Properties predicted by machine learning (not first-principles results).

Crystal; Space group; Functional; Remark; Result
VRh on 6H-SiC(000-1); -; ML-r²SCAN; -; energy per unit interface area 0.7 J m⁻²
Pb7MgGe8O24; P1; ML-B3LYP; -; clamped-ion dielectric permittivity ε(∞) 3.9
NbTcIn; P4/nmm; ML-r²SCAN; -; resistivity ρ at 300 K 29 μΩ·cm
hexagonal Pt2Ge (10-11) on BGaO3 (10-12) [P63/mmc]; -; ML-r2SCAN+rVV10 with HSE06 band edges; this method failed a lab check; n-type Schottky barrier height 2.0 eV